In place of calculations or measurements, all entries below give a machine-learned model's estimate of what the named method would yield. Some random noise has been added.

Note on the Er (hcp)/Si(100) heterointerface hosting the Al_i defect (remark: an idealized interface): segregation energy (energy change on moving the dopant from inside the semiconductor to its most stable interface site) with ML-estimated r2SCAN is -3.5 eV.
ML-estimated HSE06 puts the binding energy (positive if they attract) (between neutral defects) for Zr(i)–S(i) in m-hafnium oxide at 5.5 eV.
Based on ML-estimated HSE06, the pair binding energy (positive means attraction) for neutral pair from neutral constituents for Cr(Ga)–Cu(Ga) in CuAu-type GaInAs2 (ordered alloy) is estimated at about 0.5 eV.
The binding energy E_b (energy released on pairing) for neutral defects obtained with ML-estimated HSE06 for a defect pair of Zn-site Ba and Zn-site Li in zinc-blende ZnSe is 0.85 eV.
In the case of Al at a site normally held by Si in the interfacial region of Sc5Si3/SiGe(100) (remark: an idealized interface), the segregation energy (best interface site versus semiconductor bulk, negative values favour pile-up) from ML-estimated r2SCAN is about -1.6 eV.
If you need the binding energy (positive if they attract) (between neutral defects) for P on Ga's site next to Sb on Ga's site in zinc-blende GaAs (F-43m), ML-estimated HSE06 gives 0.5 eV.
Evaluating the dopant segregation energy for an extra W atom between lattice sites at the boundary between Si(110) and a film of Mo3Ga (remark: an idealized interface) with ML-estimated r2SCAN gives -2.87 eV.
System: the Mo–Al complex (Mo_{Ga}–Al_{i}) in CuAu-I ordered InGaAs2 (ordered alloy); functional: ML-estimated HSE06; binding energy of the complex (energy released on pairing) for neutral defects: 0.84 eV.
If ML-estimated HSE06 is used for the Se_Ge-Mg_Si associate in zinc-blende SiGe (ordered mixed crystal), the resulting binding energy (positive if they attract) (between neutral defects) is about 2.5 eV.
For Bi(0001) deposited over S at a coverage of 0.57 ML on fluorite-structured CoSi2(110) (remark: not checked against measurements), we find the ML-estimated r2SCAN work of separation (relaxed, with the impurity staying on whichever surface gives the lower energy) to be 0.10 J/m².
Method: ML-estimated HSE06; property: binding energy (positive if they attract) (between neutral defects); structure: interstitial sulfur adjacent to interstitial vanadium in elemental silicon (Si); value: 0.7 eV.
As for the Pt_i defect at an interface site in the Ir (fcc)/Si(111) stack (remark: an idealized interface), the interfacial dopant segregation energy with ML-estimated r2SCAN comes out at -3.0 eV.
